A fitted model's guesses for possibly hypothetical materials (not simulated directly)

ML-r²SCAN+rVV10 run on BaMgAgSb₂ (I4̄m2) finished: predicted VBM–CBM gap = 0.0 eV
an ML model of the study of a defect (r²SCAN+rVV10, against HSE06's band edges, with one trapped carrier's self-interaction removed) run on Mg₂CdTe₃ (Cmc2₁), Be atom occupying a Mg lattice site (remark: further charges may be stable) finished: ΔEf of the defect at midgap under optimal growth conditions for its formation = 0.3 eV
ML-r²SCAN+rVV10 run on KHgO (C2/m) (remark: without LO-TO splitting) finished: ω_max(Γ) = 518 cm-1
ML-r²SCAN+U run on NiZrF₆ (R3̄), neutral missing F atom, F-rich finished: defect formation energy = 6.2 eV
ML-r²SCAN+U run on BiAsO₄ (C2/c), at 300 K finished: lattice thermal conductivity κ_pure of isotopically pure material = 3 W/m·K
ML-DFT (r2SCAN) run on TaCr8Fe3Ni2O6 (P-3), (11-21) surface finished: surface energy per unit area = 1.6 J/m2
ML-DFT (r2SCAN) run on (110) Co₂₀Nb₃B₆ surface (Fm3̄m) finished: surface energy per unit area = 2.9 J/m2
ML-r²SCAN+rVV10 with HSE06 band edges run on monolayer ZrS3 on Al(110) (remark: this method failed a lab check) finished: φBn = 0.1 eV